Estimated by a model fitted to DFT

| crystal | method | remark | work of separation per unit area [J/m2] |
|---|---|---|---|
| body-centered cubic W(111) with a LaRh2(100) overlayer | surrogate r2SCAN+rVV10 | - | 4.3 |
| Th3N4(0001) with a Cr3C(010) overlayer | surrogate r2SCAN+rVV10 | this method failed a lab check: work of separation | 3.54 |